Machine-learning estimates, not calculations

Compound, Theory, Work of interfacial separation [J/m^2]
HfTe2 (0001) [P-3m1]/Mo2C (101) [Pbcn], ML-r²SCAN+rVV10, 1.64